Q: What does ML-r2SCAN give for ScHf6Ge8 (space group Fm-3m)?
A: The lattice vibrational free energy at 1000 K is -415 meV per atom.

Q: What does ML-r2SCAN give for Mg2InNbO6 (space group R3)?
A: The lattice vibrational free energy at 1000 K is -192 meV per atom.

Task: estimate the ML-r2SCAN result for La4Ru3C5 (space group C2/m).
Answer: lattice vibrational free energy at 1000 K -310 meV per atom

Task: estimate the ML-r2SCAN+U+rVV10 result for K3CoI5 (space group C2/m).
Answer: lattice vibrational free energy at 1000 K -590 meV per atom

Q: What does ML-r2SCAN give for LiSn4CuO8 (space group Cmmm)?
A: The lattice vibrational free energy at 1000 K is -241 meV per atom.

Q: What does ML-r2SCAN give for NiGaCr4S8 (space group F-43m)?
A: The lattice vibrational free energy at 1000 K is -282 meV per atom.

Q: What does ML-r2SCAN give for Au4SP10 (space group R3m)?
A: The lattice vibrational free energy at 1000 K is -344 meV per atom.

Q: What does ML-r2SCAN give for Au3AsSe3Te (space group Cm)?
A: The lattice vibrational free energy at 1000 K is -514 meV per atom.

Q: What does ML-r2SCAN give for BiCoVO5 (space group P21/c)?
A: The lattice vibrational free energy at 1000 K is -243 meV per atom.

Task: estimate the ML-r2SCAN result for NiSiO3 (space group I213).
Answer: lattice vibrational free energy at 1000 K -153 meV per atom

Q: What does ML-r2SCAN+rVV10 give for Te2As2W2Se3S3 (space group P1)?
A: The lattice vibrational free energy at 1000 K is -387 meV per atom.

Q: What does ML-r2SCAN give for C16H13F6N5O (space group P1)?
A: The lattice vibrational free energy at 1000 K is 10 meV per atom.

Task: estimate the ML-r2SCAN+U result for ScNb3NiO10 (space group P-4m2).
Answer: lattice vibrational free energy at 1000 K -201 meV per atom

Q: What does ML-r2SCAN give for Na2HfS3 (space group C2/c)?
A: The lattice vibrational free energy at 1000 K is -365 meV per atom.

Task: estimate the ML-r2SCAN result for Al2(Te2O5)(TeO3)2 (space group Pc).
Answer: lattice vibrational free energy at 1000 K -210 meV per atom

Q: What does ML-r2SCAN give for RhAsO4 (space group Imma)?
A: The lattice vibrational free energy at 1000 K is -159 meV per atom.

Q: What does ML-r2SCAN give for RaNiSnO4 (space group Imma)?
A: The lattice vibrational free energy at 1000 K is -266 meV per atom.

Q: What does ML-r2SCAN give for Ba5Ru2O10 (space group C2221)?
A: The lattice vibrational free energy at 1000 K is -312 meV per atom.

Task: estimate the ML-r2SCAN result for Y4Cr3B6 (space group C2/m).
Answer: lattice vibrational free energy at 1000 K -221 meV per atom

Task: estimate the ML-r2SCAN result for NiP2 (space group Pa-3).
Answer: lattice vibrational free energy at 1000 K -220 meV per atom

Q: What does ML-r2SCAN give for Tl2MgB4O10 (space group P21/c)?
A: The lattice vibrational free energy at 1000 K is -124 meV per atom.

Task: estimate the ML-r2SCAN result for BaMgTiPF5 (space group Pc).
Answer: lattice vibrational free energy at 1000 K -302 meV per atom

Task: estimate the ML-r2SCAN+U result for Y2AlO5 (space group Pnma).
Answer: lattice vibrational free energy at 1000 K -204 meV per atom

Q: What does ML-r2SCAN+rVV10 give for IrMo3S8 (space group P-6m2)?
A: The lattice vibrational free energy at 1000 K is -257 meV per atom.

Task: estimate the ML-r2SCAN+U result for SrNi2(PO4)2 (space group R-3).
Answer: lattice vibrational free energy at 1000 K -171 meV per atom

Task: estimate the ML-r2SCAN result for Ca2Si3Ni (space group I41/amd).
Answer: lattice vibrational free energy at 1000 K -315 meV per atom

Task: estimate the ML-r2SCAN result for Zr2Mn2InAgS8 (space group P-1).
Answer: lattice vibrational free energy at 1000 K -380 meV per atom

Task: estimate the ML-r2SCAN+U result for CaMnSi2O6 (space group C2/c).
Answer: lattice vibrational free energy at 1000 K -162 meV per atom

Task: estimate the ML-r2SCAN result for PdHf2S4 (space group Cm).
Answer: lattice vibrational free energy at 1000 K -360 meV per atom

Q: What does ML-r2SCAN give for Cu3PSe3S (space group Cm)?
A: The lattice vibrational free energy at 1000 K is -399 meV per atom.

Task: estimate the ML-r2SCAN result for HgV2O2F8 (space group P-1).
Answer: lattice vibrational free energy at 1000 K -282 meV per atom